Estimated by a model fitted to DFT

ferroelectric orthorhombic hafnium dioxide, pair made of a Si dopant on an O site and a La dopant on a Hf site (Si_O–La_Hf) | ML-estimated HSE06 (remark: shallow levels aren't counted) | (2-/-) CTL above the VBM 3.73 eV
wurtzite gallium mononitride, pair made of a Mo dopant on a Ga site and a Hf dopant on a Ga site (Mo_Ga–Hf_Ga) | surrogate HSE06 (remark: shallow levels aren't counted) | (2+/3+) CTL above the VBM 1.01 eV
sapphire (aluminium oxide), pair made of an Al vacancy and a Be dopant on an Al site (V_Al–Be_Al) | ML-HSE06 (remark: shallow levels aren't counted) | (2-/-) CTL above the VBM 1.85 eV
InGaZnO4 (space group P2/m), Mg on Ga's site next to P on Zn's site, an ordered alloy | ML-HSE06 (remark: shallow levels aren't counted) | (0/2+) CTL above the VBM 2.61 eV
2H-tungsten(IV) selenide, pair made of a Ta dopant on a W site and a Nb dopant on a W site (Ta_W–Nb_W) | surrogate HSE06 (remark: shallow levels aren't counted) | (2-/-) CTL above the VBM 0.4 eV
monoclinic zirconium oxide (space group P2_1/c), pair made of the vanadium interstitial and the F interstitial | estimated HSE06 (remark: shallow levels aren't counted) | (2-/-) CTL above the VBM 4.96 eV
sinoite (disilicon dinitride oxide), pair made of the F interstitial and an As dopant on an O site (F_i–As_O) | surrogate HSE06 (remark: shallow levels aren't counted) | (2-/-) CTL above the VBM 3.73 eV
HfSiO4 (space group I41/amd), N on O's site next to interstitial Ni | ML-HSE06 (remark: shallow levels aren't counted) | (-/0) CTL above the VBM 4.32 eV
wurtzite ZnO (space group P63mc), vacancy of O next to interstitial vanadium (V, which isn't a vacancy) | estimated HSE06 (remark: shallow levels aren't counted) | (2+/3+) CTL above the VBM 1.16 eV
2H-MoS2 (space group P63/mmc), B on Mo's site next to Zn on Mo's site | surrogate HSE06 (remark: shallow levels aren't counted) | (2-/-) CTL above the VBM 0.66 eV
alpha-quartz silicon(IV) oxide (space group P3_221), pair made of a Se dopant on an O site and a C dopant on an O site (Se_O–C_O) | ML-predicted HSE06 (remark: shallow levels aren't counted) | (2-/-) CTL above the VBM 5.41 eV
antiferrodistortive strontium titanium oxide, pair made of the K interstitial and a Ta dopant on a Sr site (K_i–Ta_Sr) | ML-predicted HSE06 (remark: shallow levels aren't counted) | (2+/3+) CTL above the VBM 3.03 eV
BN (space group F-43m), Ag on B's site next to Ga on B's site | ML-predicted HSE06 (remark: shallow levels aren't counted) | (-/0) CTL above the VBM 1.69 eV
rutile SnO2 (space group P42/mnm), Al on Sn's site next to Ni on Sn's site | surrogate HSE06 (remark: shallow levels aren't counted) | (2-/-) CTL above the VBM 1.78 eV
tetragonal tin(II) oxide, pair made of the Fe interstitial and the Co interstitial (Fe_i–Co_i) | surrogate HSE06 (remark: shallow levels aren't counted) | (2+/3+) CTL above the VBM 0.21 eV
cubic yttrium(III) oxide (space group Ia-3), pair made of a Zr dopant on an Y site and a Zn dopant on an Y site (Zr_Y–Zn_Y) | surrogate HSE06 (remark: shallow levels aren't counted) | (0/+) CTL above the VBM 0.87 eV
monoclinic gallia, pair made of the Co interstitial and a Mo dopant on a Ga site (Co_i–Mo_Ga) | ML-HSE06 (remark: shallow levels aren't counted) | (2+/3+) CTL above the VBM 2.01 eV
4H-SiC (space group P63mc), vacancy of C next to interstitial F | ML-predicted HSE06 (remark: shallow levels aren't counted) | (-/0) CTL above the VBM 2.34 eV
rhombohedral perovskite lanthanum aluminum oxide, pair made of the vanadium interstitial and the H interstitial | ML-predicted HSE06 (remark: shallow levels aren't counted) | (3+/4+) CTL above the VBM 2.19 eV
magnesium monoxide (space group Fm-3m), pair made of the H interstitial and the F interstitial (H_i–F_i) | estimated HSE06 (remark: shallow levels aren't counted) | (0/+) CTL above the VBM 0.47 eV
diamond-cubic germanium (space group Fd-3m), pair made of the Li interstitial and As on a lattice site (Li_i–As_Ge) | surrogate HSE06 (remark: shallow levels aren't counted) | (0/2+) CTL above the VBM 0.56 eV
hafnium zirconate (space group Pc), pair made of an Y dopant on a Zr site and an I dopant on an O site (Y_Zr–I_O), modeled as an ordered alloy | ML-estimated HSE06 (remark: shallow levels aren't counted) | (2+/4+) CTL above the VBM 0.75 eV
zincblende indium monophosphide, pair made of the P self-interstitial and an Al dopant on an In site (P_i–Al_In) | ML-HSE06 (remark: shallow levels aren't counted) | (+/3+) CTL above the VBM 0.22 eV
hexagonal La2O3 (space group P-3m1), K on La's site next to interstitial Li | surrogate HSE06 (remark: shallow levels aren't counted) | (3-/2-) CTL above the VBM 5.28 eV
2H-WS2 (space group P63/mmc), Nb on W's site next to interstitial Be | estimated HSE06 (remark: shallow levels aren't counted) | (0/+) CTL above the VBM 1.34 eV
diamond (carbon), pair made of the Fe interstitial and Si on a lattice site (Fe_i–Si_C) | surrogate HSE06 (remark: shallow levels aren't counted) | (-/0) CTL above the VBM 4.51 eV
2H-aluminium nitride, pair made of a Zn dopant on an Al site and a C dopant on a N site (Zn_Al–C_N) | ML-predicted HSE06 (remark: shallow levels aren't counted) | (2-/-) CTL above the VBM 2.9 eV
rutile TiO2 (space group P42/mnm), Lu on Ti's site next to interstitial H | ML-estimated HSE06 (remark: shallow levels aren't counted) | (0/+) CTL above the VBM 0.34 eV
ZB gallium monoarsenide, pair made of the Cl interstitial and a Si dopant on an As site (Cl_i–Si_As) | ML-HSE06 (remark: shallow levels aren't counted) | (2-/0) CTL above the VBM 1.17 eV
bixbyite indium sesquioxide, pair made of the H interstitial and a Be dopant on an In site (H_i–Be_In) | estimated HSE06 (remark: shallow levels aren't counted) | (0/+) CTL above the VBM 0.69 eV
cubic zinc(II) sulfide, pair made of an Y dopant on a Zn site and an Al dopant on a Zn site (Y_Zn–Al_Zn) | ML-predicted HSE06 (remark: shallow levels aren't counted) | (0/2+) CTL above the VBM 2.78 eV
alpha-quartz germanium oxide, pair made of a Ga dopant on a Ge site and an As dopant on a Ge site (Ga_Ge–As_Ge) | ML-estimated HSE06 (remark: shallow levels aren't counted) | (2-/0) CTL above the VBM 5.17 eV